Please note that all values here are machine-learned estimates of the indicated method's results, not actual calculations or measurements. Some random noise has been added.

The ML-r2SCAN data give the relaxed work of adhesion for W2C(111) (ζ-Fe2N structure) coated with Mo(110), with Ti impurities at 8.2e14 cm⁻² at the boundary (remark: not checked against measurements) as about 4.3 J/m².
The minimum segregation energy (interface minus semiconductor interior, at the most favourable site) for one Ge atom in place of a host Si atom at the plane of contact between Rh2Sb (relaxed from COD 7222905) and Si(110) (remark: an idealized interface), according to ML-r2SCAN, is 0.0 eV.
We report the ML-r2SCAN relaxed work of separation (impurity left on the energetically preferred surface) for the Ti(0001)/CaF2(111) (fluorite structure) boundary decorated with 4.5e14 atoms/cm² of Cl (remark: not checked against measurements) as about 0.4 J/m².
[ML-r2SCAN] The solute segregation energy (energy with the dopant at its preferred interface site less that with it in the semiconductor) for the Mg-on-Si substitution at the interface of Si(001) with an overlayer of WGe2 (remark: an idealized interface) is about -3.4 eV.
Question: For a single Na interstitial at the CuTe/Si(001) interface (remark: an idealized interface), what is the bulk-to-interface segregation energy in ML-r2SCAN? Answer: -3.13 eV.
The ML-HSE06 value of the defect binding energy (pair and separate parts all uncharged, positive means bound) for Sb substituting for O paired with Ni on the Zr sublattice at nearest-neighbour distance in ZrO2 (P21/c) is about 4.38 eV.
As for substitutional Ga at the junction of Eu and Ge(001) (remark: an idealized interface), the segregation energy (negative when the best interface site is more stable than a site inside the semiconductor) with ML-r2SCAN comes out at -0.8 eV.
System: substitutional Cl on the O site adjacent to the Hf interstitial in bixbyite Sc2O3 (remark: all defects neutral); functional: ML-HSE06; defect-pair binding energy: about -1.0 eV.
Method: ML-HSE06; property: pairing energy (isolated neutral defects minus neutral pair, positive if bound); structure: a complex of As substituting for Si and Ag at an interstitial site at nearest-neighbour separation in silicon; value: 0.3 eV.
With the ML-HSE06 functional, the association energy (energy released on pairing, with all species neutral) for the Co interstitial and the Pd_i defect in adjacent positions in the Cu2O lattice works out to 1.8 eV.
ML-HSE06 predicts the pair binding energy for S at an interstitial site directly beside Br substituting for O in Hf0.5Zr0.5O2 in hafnia's polar orthorhombic form, with Hf and Zr in alternate (001) planes (remark: all defects neutral) to be 2.8 eV.
In this work, the pair stabilization energy (energy saved by combining two neutral defects into a neutral complex) for Se occupying one As site and an interstitial Co atom side by side in BAs at the ML-HSE06 level is 0.6 eV.
Going by ML-HSE06, the pair binding strength (energy by which the neutral pair lies below its separate neutral constituents) for a single Zn atom replacing La next to an extra Na atom between lattice sites in rhombohedral LaAlO3 should be 6.7 eV.
For the binding energy (cost of moving the two defects far apart, all species neutral) for monolayer MoTe2 containing the H_Mo substitutional defect and F substituting for Mo as nearest neighbours, the ML-HSE06 value is about 1.82 eV.
For a system consisting of an extra Na atom between lattice sites where AuCu meets SiGe(110) (remark: an idealized interface), the ML-r2SCAN segregation energy per dopant atom is -1.4 eV.
The ML-HSE06 number for the pair binding energy (energy of the isolated neutral defects minus that of the neutral pair) of the Sn_Si substitutional defect paired with Fe at a site normally held by Ge at nearest-neighbour distance in SiGe is 0.20 eV.
For the interface between Rh(111) and Hf-ended SrHfO3(101) (orthorhombic perovskite structure) containing 9.0 atoms of S per square nanometre (remark: this method failed a lab check: a work of adhesion's change between two substrates), we find the ML-r2SCAN+rVV10 work of separation (relaxed, with the impurity staying on whichever surface gives the lower energy) to be 0.5 J/m².
Modelling interstitial Cu paired with the Fe_Si substitutional defect at nearest-neighbour distance in silicon with ML-HSE06, one finds that the defect-pair binding energy (all species neutral, positive for attraction) is about 1.7 eV.
